Approximate values from a learned model for known or invented materials

Tl$_2$CrCl$_3$F (space group Cmmm) by ML-r2SCAN+U+rVV10 and HSE06 => electronic permittivity 3.83
Fe$_4$Ta$_2$O$_9$ (space group Cc) by ML-HSE => electronic permittivity 4.59
CaFeO$_2$ (space group C2/m) by ML-r²SCAN => electronic permittivity by r2SCAN 4.72
K$_3$Pb$_2$PaS$_6$ (space group C2/m) by ML-r2SCAN and r2SCAN+rVV10 => electronic permittivity 5.57
knebelite (MnFeSiO$_4$) by ML-r2SCAN+U and HSE06 => electronic permittivity 3.33
EuErCuS$_3$ (space group Cmcm) by ML-r²SCAN => electronic permittivity 7.42
K$_2$RbB$_3$F$_{12}$ (space group Cc) by ML-HSE => electronic permittivity 1.86
ScGaP$_2$ (space group Pmc2$_1$) by ML-r²SCAN => electronic permittivity by r2SCAN 9.7
lead metastannate (PbSnO$_3$) (space group R-3) by ML-r2SCAN and r2SCAN+rVV10 => electronic permittivity 4.34
hafnium tungstate (HfW$_2$O$_8$) (space group C2/c) by ML-r2SCAN+U and HSE06 => electronic permittivity 4.08
BaSrTi2Te2O10 (space group P-1) by ML-r²SCAN => electronic permittivity 4.20
SrYCuSe$_2$S (space group Cmcm) by ML-r2SCAN and r2SCAN+rVV10 => electronic permittivity 6.59
Hf$_2$HgW$_2$Se$_5$S$_5$ (space group Cm) by ML-r²SCAN => electronic permittivity by r2SCAN 8.6
HgCd$_3$S$_4$ (space group Pmn2$_1$) by ML-r2SCAN and r2SCAN+rVV10 => electronic permittivity 6.04
dierbium trisulfide (Er$_2$S$_3$) (space group P1) by ML-r2SCAN and r2SCAN+rVV10 => electronic permittivity 6.14
MgBeZn$_3$Se$_5$ (space group P3m1) by ML-r²SCAN => electronic permittivity by r2SCAN 5.72
TlGeSe3 (space group Aea2) by ML-r2SCANh => electronic permittivity 6.90
Na$_2$Mn$_3$S$_4$ (space group Ibam) by ML-HSE => electronic permittivity 4.49
Li$_2$ScInO$_4$ (space group I-4m2) by ML-HSE => electronic permittivity 3.81
CBr (space group P-3m1) by ML-r2SCAN and r2SCAN+rVV10 => electronic permittivity 4.13
La$_2$ZrO$_5$ (space group Pnma) by ML-r²SCAN => electronic permittivity by r2SCAN 4.36
Sr3ErRhO6 (space group R-3c) by ML-r²SCAN => electronic permittivity 4.41
CuLa$_5$S$_8$ (space group P-4m2) by ML-r²SCAN => electronic permittivity by r2SCAN 7.21
Sr2PbUS6 (space group Pm) by ML-r²SCAN => electronic permittivity by r2SCAN 7.31